Predictions of a model fitted to DFT (not first-principles results).

[ML-r2SCAN] Sc4AlSe3 (space group I4/mmm): reflectivity at 633 nm = 44.8 %
[ML-r2SCAN+rVV10] AsSe3 (space group #166): reflectivity at 633 nm = 72.3 %
[ML-r2SCAN] Ca2Co16BPt2 (space group #139): reflectivity at 633 nm = 61.7 %
[ML-r2SCAN] Hf3Pd2Zn (space group #123): reflectivity at 633 nm = 61.6 %
[ML-r2SCAN] Pu5Ta3S9 (space group #62): reflectivity at 633 nm = 40.7 %
[ML-r2SCAN] PtAgAu2 (space group #8): reflectivity at 633 nm = 62.2 %
[ML-r2SCAN] Ba3Mn3Zn11Co6 (space group Immm): reflectivity at 633 nm = 57.1 %
[ML-r2SCAN] MnRuSiAl (space group #216): reflectivity at 633 nm = 46.3 %
[ML-r2SCAN] Rh2ZnGa (space group #123): reflectivity at 633 nm = 48.2 %
[ML-r2SCAN] Ca2Ga3Si (space group Cm): reflectivity at 633 nm = 50.7 %
[ML-r2SCAN+rVV10] Y2Nb2O (space group #12): reflectivity at 633 nm = 53.5 %
[ML-r2SCAN] Sr4Mg2Zr6BiN10 (space group P2/m): reflectivity at 633 nm = 28.0 %
[ML-r2SCAN] Sc6ZnCu5B5 (space group #147): reflectivity at 633 nm = 49.8 %
[ML-r2SCAN] Ti3VRu (space group #221): reflectivity at 633 nm = 54.4 %
[ML-r2SCAN] NbWMn2 (space group Fm-3m): reflectivity at 633 nm = 62.1 %
[ML-r2SCAN] Sc2NbFe3Mo20 (space group #63): reflectivity at 633 nm = 62.8 %